Estimates, from a fitted model

For each compound: ML-estimated coefficient of thermal conductivity [W/(m K)]; ML-estimated formation energy [eV atom⁻¹]; ML-estimated mean atomic volume [Å³]; ML-estimated fusion temperature [kelvins]
Ta0.985S0.5Se1.5 | 7.0 -0.98 21.3 1500
Gd3AlO6 | 3.1 -3.74 13.65 2400
Fe3As2 | 3.3 -0.18 13.88 1200
SmCoBi | 1.8 -0.57 22.6 1500
Ag2HgGeS4 | 0.51 -0.30 22.7 1100
Ba9SrSn3Ge2 | 0.47 -0.67 40.9 1300
LiTlCl2 (space group I4/mcm) | 0.58 -1.52 25.0 640
SrNd2O4 | 1.9 -3.53 15.91 2300
KAlS2 | 2.3 -1.56 25.1 1300
Zr3Ni3P4 | 7.6 -1.17 14.34 1900
PbS0.29Se0.71 | 1.4 -0.50 27.9 1300
La0.4Ce0.6H2 | 12 -0.69 14.34 1400
ZnAlInTe4 | 1.9 -0.54 31.6 1200
Cu3NbS3.53Se0.47 | 2.9 -0.70 20.4 1400
Cs2O3Ru | 1.3 -1.48 20.9 1200
LiGa2AgO4 | 4.5 -1.85 11.33 1500
LuPdAl | 23 -0.89 18.93 1600
In12S | 17 -0.11 26.5 440
CuBi0.87Pb0.13TeO | 0.77 -0.64 19.88 1100
ScZnSb | 22 -0.69 20.9 1500
Pb0.9Sn0.1S | 1.1 -0.50 26.0 1200
SNiSn | 2.8 -0.46 17.07 1200
Cu3NbS3.65Se0.35 | 3.1 -0.70 20.4 1400
Cs2FeLuF8 | 1.5 -3.38 17.63 1100
LuRbTe2 (space group Fm-3m, no. 225) | 1.8 -1.52 35.7 1600
Ca4CeGe12 | 11 -0.48 21.6 1200
CoSb3S (space group Pbcm) | 3.3 -0.25 21.9 1000
PtS3 | 20 -0.31 19.19 1000
CsSc(MoO4)2 | 2.3 -2.49 18.84 1500
KLu(TeO4)2 | 3.1 -1.92 13.79 1500
GdCo4P12 | 8 -0.61 14.21 1600
ZrHgSe3 | 0.9 -0.99 25.4 1200